Q: What does ML-DFT (r2SCAN) give for a-SiO2/(Th,Lu)Ox/a-HfO2 (Th:Lu = 75:25 in the interlayer) (remark: a learned potential made the glass; this method failed a lab check; the HfO2 is largely crystalline)?
A: The ΔVth is -0.33 V.

Q: What does ML-DFT (r2SCAN) give for amorphous SiO2/HfO2 with an oxide layer of 50% Mo and 50% Yb (remark: a learned potential made the glass; this method failed a lab check; the HfO2 is largely crystalline)?
A: The ΔVth is -0.12 V.